Note: every value here is a machine-learned estimate of the named method's result; none was calculated or measured. Some random noise has been added.

As for the Fe_i defect at the plane of contact between a-In₀.₈Nb₀.₂O₁.₇ and Si (001) (remark: an idealized interface; a learned potential made the glass), the dopant segregation energy with ML-estimated DFT (r2SCAN) comes out at -0.8 eV.
We report the ML-estimated hybrid DFT (HSE06) E_b for neutral pair from neutral constituents (> 0 is attractive) for interstitial Ag complexed with interstitial C (Ag(i)–C(i)) in monoclinic hafnium oxide as 2.37 eV.
For a system consisting of a nearest-neighbor Zr<sub>Y</sub>–Bi<sub>O</sub> pair in C-type Y<sub>2</sub>O<sub>3</sub>, the ML-estimated hybrid DFT (HSE06) binding energy (positive if they attract) (between neutral defects) is 2.86 eV.
The interfacial dopant segregation energy that ML-estimated DFT (r2SCAN) assigns to one phosphorus atom in place of a host Si atom at the interface of a-B₀.₉Hf₀.₁O₁.₅₅ on Si (001) (remark: an idealized interface; a learned potential made the glass) is about -0.6 eV.
If you need the interfacial work of separation (both surfaces relaxed, impurity retained by the one that binds it more strongly) for LiAlO₂ (100) coated with NiAl (110), with a sheet density of 1.0e15 fluorine atoms per cm² at the boundary (remark: not checked against measurements), ML-estimated DFT (r2SCAN) gives 0.4 J/m2.
The ML-estimated DFT (r2SCAN) prediction for the segregation energy (negative when the best interface site is more stable than a site inside the semiconductor) of YGa₂ on Si (111) with one gallium atom in place of a host Si atom at the interface (remark: an idealized interface) is -1.3 eV.
Note on the interface between Pt₃Sn (111) and PbO (001) containing an amount of hydrogen equivalent to 0.79 ML (remark: this method failed a lab check: a work of adhesion's change between two substrates): film-substrate work of separation (including relaxation, with the impurity remaining on the surface where it is more stable) with ML-estimated r²SCAN+rVV10 is about 0.32 J/m2.
Result for a defect pair of Cr on a lattice site and Pd on a lattice site (CrC–PdC) in cubic diamond (C), ML-estimated hybrid DFT (HSE06) level, binding energy (positive if they attract) (between neutral defects): about 2.5 eV.
Going by ML-estimated DFT (r2SCAN), the segregation energy (best interface site versus semiconductor bulk, negative values favour pile-up) for manganese at an interstitial site at the buried interface of Pd₅B₂-covered Si (111) (remark: an idealized interface) should be -2.08 eV.
For the Au (001)/IrSi (011) boundary decorated with 6.0e14 sulfur atoms per square centimetre (remark: not checked against measurements), the ML-estimated DFT (r2SCAN) relaxed adhesion energy (work per area to split the interface, minimized over which surface keeps the impurity) is about 0.5 J/m2.
Next is F on As's site next to interstitial H in zinc-blende AlAs (F-43m), where ML-estimated hybrid DFT (HSE06) puts the binding energy E$_b$ for neutral defects (> 0 is attractive) at about 2.4 eV.
The table lists the ML-estimated hybrid DFT (HSE06) total binding energy for the PC3V cluster in diamond cubic elemental silicon (remark: all defects neutral) as about 3.2 eV.
